{"formula": "I41md TaAs(101) on Pm-3m BaSnO3(100)", "xc": "ML-r²SCAN+rVV10 with HSE06 band edges", "remark": "this method failed a lab check", "φ_Bn [eV]": -0.52}
{"formula": "amorphous silicon barium lanthanum oxynitride (Ba/(Si+Ba+La) = 0.1, La/(Si+Ba+La) = 0.1, N/(N+O) = 0.5)", "xc": "ML-r²SCAN+rVV10", "remark": "a learned potential made the glass", "formation energy relative to the pure elements [eV per atom]": -2.10}